A fitted model's guesses (not simulated directly):

When Ru$_{7}$Rh [P$\bar{3}$m1] is calculated with ML-r2SCAN meta-GGA, the predicted VBM–CBM gap is 0.00 eV.
When Zr$_{3}$Sc$_{4}$Pt$_{8}$O$_{12}$ [P2$_{1}$/c] is calculated with ML-r2SCAN meta-GGA, the predicted VBM–CBM gap is 0.00 eV.